A fitted model's guesses for materials that may not exist (not first-principles results)

With ML-r2SCAN with HSE06's shift, we obtain for a-Al27Te33Se40 (at.%) (remark: a learned potential made the glass; this method failed a lab check) an estimated optical band gap (Tauc) of 1.09 eV. With ML-r2SCAN with HSE06's shift, we obtain for a-(Al2O3)0.415(SiO2)0.374(P2O5)0.13(B2O3)0.081 (remark: a learned potential made the glass; this method failed a lab check) an estimated optical band gap (Tauc) of 6.70 eV. Calculations on a-SiO2–B2O3–CaO (84.6 mol% SiO2, 9.9 mol% B2O3, 5.5 mol% CaO) with ML-r2SCAN with HSE06's shift (remark: a learned potential made the glass; this method failed a lab check) yield an estimated optical band gap (Tauc) of 7.62 eV. With ML-r2SCAN with HSE06's shift, we obtain for a-(Ta2O5)0.333(SiO2)0.4(HfO2)0.267 (remark: a learned potential made the glass; this method failed a lab check) an estimated optical band gap (Tauc) of 4.99 eV. Calculations on amorphous La$_{2}$O$_{3}$-Al$_{2}$O$_{3}$-Ta$_{2}$O$_{5}$ (molar ratio 57:33:10) with ML-r2SCAN with HSE06's shift (remark: a learned potential made the glass; this method failed a lab check) yield an estimated optical band gap (Tauc) of 5.34 eV. Calculations on a-Ge11Si21Te68 (at.%) with ML-r2SCAN with HSE06's shift (remark: a learned potential made the glass; this method failed a lab check) yield an estimated optical band gap (Tauc) of 0.85 eV. With ML-r2SCAN with HSE06's shift, we obtain for a-Si0.91Ca0.09O1.21N0.47 (remark: a learned potential made the glass; this method failed a lab check) an estimated optical band gap (Tauc) of 5.54 eV. Calculations on a-Nb0.65Si0.29Zr0.06O0.93N0.93 with ML-r2SCAN with HSE06's shift (remark: a learned potential made the glass; this method failed a lab check) yield an estimated optical band gap (Tauc) of 3.03 eV. With ML-r2SCAN with HSE06's shift, we obtain for amorphous Ti54Zn33Nb13 oxide (remark: a learned potential made the glass; this method failed a lab check) an estimated optical band gap (Tauc) of 4.07 eV. Calculations on a-B0.52Al0.24Si0.24O0.65N0.65 with ML-r2SCAN with HSE06's shift (remark: a learned potential made the glass; this method failed a lab check) yield an estimated optical band gap (Tauc) of 4.94 eV. With ML-r2SCAN with HSE06's shift, we obtain for amorphous Si53Zr30P17 oxide (remark: a learned potential made the glass; this method failed a lab check) an estimated optical band gap (Tauc) of 5.91 eV. Calculations on a-Ga41La24Se35 (at.%) with ML-r2SCAN with HSE06's shift (remark: a learned potential made the glass; this method failed a lab check) yield an estimated optical band gap (Tauc) of 1.80 eV. Calculations on amorphous Co70Al18Ta12 oxide with ML-r2SCAN with HSE06's shift (remark: a learned potential made the glass; this method failed a lab check) yield an estimated optical band gap (Tauc) of 4.02 eV. Calculations on a-Si8Te40Se52 (at.%) with ML-r2SCAN with HSE06's shift (remark: a learned potential made the glass; this method failed a lab check) yield an estimated optical band gap (Tauc) of 0.88 eV. Calculations on amorphous Sb38Se62 with ML-r2SCAN with HSE06's shift (remark: a learned potential made the glass; this method failed a lab check) yield an estimated optical band gap (Tauc) of 1.37 eV. Calculations on a-(SiO2)0.646(BaO)0.212(Al2O3)0.058(ZrO2)0.085 with ML-r2SCAN with HSE06's shift (remark: a learned potential made the glass; this method failed a lab check) yield an estimated optical band gap (Tauc) of 6.00 eV. Calculations on a-SiO2–ZrO2–TiO2 (71 mol% SiO2, 17 mol% ZrO2, 12 mol% TiO2) with ML-r2SCAN with HSE06's shift (remark: a learned potential made the glass; this method failed a lab check) yield an estimated optical band gap (Tauc) of 4.92 eV. Calculations on amorphous Al$_{2}$O$_{3}$-B$_{2}$O$_{3}$-BaO (molar ratio 51.9:36.8:11.3) with ML-r2SCAN with HSE06's shift (remark: a learned potential made the glass; this method failed a lab check) yield an estimated optical band gap (Tauc) of 6.47 eV. With ML-r2SCAN with HSE06's shift, we obtain for a-Si42Te58 (at.%) (remark: a learned potential made the glass; this method failed a lab check) an estimated optical band gap (Tauc) of 1.20 eV. Calculations on a-(HfO2)0.758(Al2O3)0.193(Sc2O3)0.05 with ML-r2SCAN with HSE06's shift (remark: a learned potential made the glass; this method failed a lab check) yield an estimated optical band gap (Tauc) of 5.63 eV. With ML-r2SCAN with HSE06's shift, we obtain for a-Ge56As8Te36 (at.%) (remark: a learned potential made the glass; this method failed a lab check) an estimated optical band gap (Tauc) of 0.33 eV. With ML-r2SCAN with HSE06's shift, we obtain for a-Cr18Ge18As64 (at.%) (remark: a learned potential made the glass; this method failed a lab check) an estimated optical band gap (Tauc) of 1.23 eV. With ML-r2SCAN with HSE06's shift, we obtain for a-Ge18As3Te52Se27 (at.%) (remark: a learned potential made the glass; this method failed a lab check) an estimated optical band gap (Tauc) of 0.86 eV. With ML-r2SCAN with HSE06's shift, we obtain for a-(La2O3)0.575(TeO2)0.425 (remark: a learned potential made the glass; this method failed a lab check) an estimated optical band gap (Tauc) of 3.84 eV.